A fitted model's guesses for possibly hypothetical materials (not first-principles results):

Calculations on the Fe$_{7}$Co$_{2}$Si$_{3}$ (20-21) surface (#164) with ML-RPBE yield an energy of nitrogen adsorption with the revised Perdew–Burke–Ernzerhof (RPBE) functional of -0.73 eV.
With ML-r2SCAN+rVV10, we obtain for Be$_{2}$HfMg$_{3}$B$_{26}$ (#161) (temperature: 300) a direction-averaged phonon thermal conductivity of the isotopically pure crystal at 300 K from the Boltzmann transport equation with r2SCAN of 5.8 W/mK.